# Machine-learning estimates for possibly hypothetical materials (not first-principles results)

ML-r²SCAN with HSE06 band edges run on Si(100) covered by NbPd3, with Cl segregation (remark: this method failed a lab check) finished: electron barrier = 0.55 eV
ML-r²SCAN with HSE06 band edges run on CoSn2 on Si(111), with segregated As (remark: this method failed a lab check) finished: electron barrier = 0.45 eV
ML-r²SCAN with HSE06 band edges run on InGaAs2(001) covered by ScGa (remark: this method failed a lab check) finished: electron barrier = -0.27 eV
ML-r²SCAN with HSE06 band edges run on c-BN(001) covered by V3Ge (remark: this method failed a lab check) finished: electron barrier = 3.24 eV
ML-r²SCAN with HSE06 band edges run on Pd2Ge on GaN(000-1) (remark: this method failed a lab check) finished: electron barrier = 2.19 eV
ML-r²SCAN with HSE06 band edges run on ZrRu2 on GaN(0001) (remark: this method failed a lab check) finished: electron barrier = 0.66 eV
ML-r²SCAN with HSE06 band edges run on O-terminated diamond(110) covered by ScPt (remark: this method failed a lab check) finished: electron barrier = 3.75 eV
ML-r²SCAN with HSE06 band edges run on PdBi2 on ZnSe(110) (remark: this method failed a lab check) finished: electron barrier = 1.00 eV
ML-r²SCAN with HSE06 band edges run on YPb2 on SiGe(001) (remark: this method failed a lab check) finished: electron barrier = 0.33 eV
ML-r²SCAN with HSE06 band edges run on PtIn2 on 6H-SiC(000-1) (remark: this method failed a lab check) finished: electron barrier = 1.19 eV
ML-r²SCAN with HSE06 band edges run on β-Ga2O3(100) covered by ScPt (remark: this method failed a lab check) finished: electron barrier = 0.09 eV
ML-r²SCAN with HSE06 band edges run on GaN(0001) covered by Hf3Ge2 (remark: this method failed a lab check) finished: electron barrier = 0.43 eV